Rough figures, taken from calculations and perturbed at random.

In approximate r2SCAN+rVV10 with HSE06 band edges, the CBM of PbTiO3 relative to Sr3P4 associated with the cubic PbTiO3(110)/Sr3P4(010) heterojunction is about -1.3 eV.
With the approximate r2SCAN+rVV10 with HSE06 band edges functional, the CBM of ZrS3 relative to In2Se3-oct for a vertical ZrS3/In2Se3-oct heterostructure of monolayers works out to about 0.5 eV.
Note on Ga_Si at the a-Ti0.50Si0.50/Si interface (wide sample 3, layer 2, site 6, nearest neighbors: 2 Ti, 4 Si): electron SBH shift with approximate HSE06 (VASP, unrelaxed) is 0.16 eV.
For the CBM of In0.625Al0.375As0.5625P0.4375 relative to In0.5625Ga0.4375As of In0.5625Ga0.4375As/In0.625Al0.375As0.5625P0.4375 on InP(001), approximate HSE06 + spin-orbit coupling yields 0.62 eV.
Note on interstitial Ge diffusion in rutile titanium(IV) oxide (No. 136, +4 charge state) (remark: The test that the top is a first-order saddle didn't settle): migration energy barrier along the [0 0 1] direction with approximate r²SCAN is about 0.35 eV.
Checked the approximate r2SCAN+rVV10 work of separation per unit area for BaGeO3(001) on InGaO3(0001) and got about 1.38 J/m2.
Estimated complex binding energy for neutral pair from neutral constituents (isolated defects minus complex) for Na on Ca's site next to Y on Ca's site in CaF2 (Fm-3m) (approximate HSE06): about 8.60 eV.
For a system consisting of S on O's site next to interstitial H in β-Ga2O3 (C2/m), the approximate HSE06 metastable (3+/2+) triple donor level below the conduction band is about 2.6 eV.
This section concerns Ir(111) on TaSi2(0001), whose work of separation per unit area in approximate r2SCAN+rVV10 is about 5.9 J/m2.
Evaluating the lowest obtained energy ΔE_min at 3.53 Å defect spacing and charge +2, measured from the closest-pair configuration for F on O's site next to P on Si's site in HfSiO4 (I41/amd) with approximate r²SCAN gives about -1.04 eV.
Within approximate HSE06, the complex binding energy for neutral pair from neutral constituents (isolated defects minus complex) for the Ga-Ga pair (Ga_Sn–Ga_Sn) in rutile tin(IV) oxide (No. 136) comes to about 0.44 eV.
For Al on Zr's site next to C on O's site in monoclinic ZrO2 (P21/c), the complex binding energy for Al_Zr (q = -1) + C_O (q = -2) ⇌ (Al_Zr-C_O) (q = -3) (isolated defects minus complex) at the approximate PBE0 level of theory is about -0.6 eV.
Approximate r2SCAN+rVV10 interface separation energy for a Sn(100) coating on rutile-structured SiO2(100) (remark: this method failed a lab check: a work of adhesion's change between two substrates): 0.3 J/m2.
[approximate HSE06] The complex binding energy for neutral pair from neutral constituents (isolated defects minus complex) for N on B's site next to O on N's site in h-BN (P63/mmc) is 4.27 eV.
The value we adopt for the approximate HSE06 (-/2-) double acceptor level above the valence band of the Nb-F pair (Nb_Zr–F_i) in baddeleyite (zirconium(IV) oxide) (remark: Nb_Zr–F_i can rearrange into a lower defect) is about 4.9 eV.
If approximate HSE06 is used for the InAs/GaSb(001) heterojunction with an interfacial H interstitial (sheet concentration of 1.33×10¹⁴ atoms/cm²), the resulting interface segregation energy with respect to a bulk-like site in GaSb is 0.0 eV.
Here the metastable (5+/4+) transition level below the conduction band for the F-N pair (F_O–N_O) in rutile germanium(IV) oxide (remark: F_O–N_O(+4) may not be converged) is given by approximate HSE06 as about 4.15 eV.
Approximate r²SCAN complex binding energy for F_O (q = +1) + N_O (q = 0) ⇌ (F_O-N_O) (q = +1) (isolated defects minus complex) for the F-N pair (F_O–N_O) in alpha-aluminum(III) oxide (No. 167): about 0.2 eV.
